Estimates for ideal, clean interfaces

* Ag (111)/ZnSiO₃ (100) interface: ML-predicted r²SCAN+rVV10 (remark: this method failed a lab check: work of separation) interface separation energy 1 J/m2